Within ML-DFT (r2SCAN), amorphous Sb36Ge8Al33Se23 (remark: a learned potential made the glass) is found to have an ε(0) of 18. Within ML-DFT (r2SCAN), amorphous La43Si34Ta23 oxide (remark: a learned potential made the glass) is found to have an ε(0) of 15. amorphous 93MgO-7Bi2O3 (mol%) was studied in ML-DFT (r2SCAN) (remark: a learned potential made the glass), where its ε(0) equals 12. Within ML-DFT (r2SCAN), amorphous Al0.45Zr0.31Y0.15Si0.09O0.904N0.531 (remark: a learned potential made the glass) is found to have an ε(0) of 16. Within ML-DFT (r2SCAN), amorphous 49.6In2O3-15.4Al2O3-29.1ZnO-6Ga2O3 (mol%) (remark: a learned potential made the glass) is found to have an ε(0) of 14. amorphous Si68La21P11 oxide was studied in ML-DFT (r2SCAN) (remark: a learned potential made the glass), where its ε(0) equals 7.2. Within ML-DFT (r2SCAN), amorphous 48TiO2-35.1ZrO2-17Ta2O5 (mol%) (remark: a learned potential made the glass) is found to have an ε(0) of 24. amorphous Si91N9 (2.250 g/cm3) was studied in ML-DFT (r2SCAN) (remark: a learned potential made the glass), where its ε(0) equals 16. amorphous 31.1Ga2O3-20.2Al2O3-16.8La2O3-31.9ZrO2 (mol%) was studied in ML-DFT (r2SCAN) (remark: a learned potential made the glass), where its ε(0) equals 16. Within ML-DFT (r2SCAN), amorphous Cu38Ti36Nb18Sc8 oxide (remark: a learned potential made the glass) is found to have an ε(0) of 24. Within ML-DFT (r2SCAN), amorphous As23Ge8Se69 (remark: a learned potential made the glass) is found to have an ε(0) of 9. amorphous 64.9TiO2-18.9In2O3-16.2Al2O3 (mol%) was studied in ML-DFT (r2SCAN) (remark: a learned potential made the glass), where its ε(0) equals 19. Within ML-DFT (r2SCAN), amorphous 85.6HfO2-11.1Ta2O5-3.3ZrO2 (mol%) (remark: a learned potential made the glass) is found to have an ε(0) of 19. amorphous 94HfO2-6GeO2 (mol%) was studied in ML-DFT (r2SCAN) (remark: a learned potential made the glass), where its ε(0) equals 18. amorphous Ge25Sb11Se64 was studied in ML-DFT (r2SCAN) (remark: a learned potential made the glass), where its ε(0) equals 11. amorphous Zr0.52Hf0.48O1.217N0.522 was studied in ML-DFT (r2SCAN) (remark: a learned potential made the glass), where its ε(0) equals 26.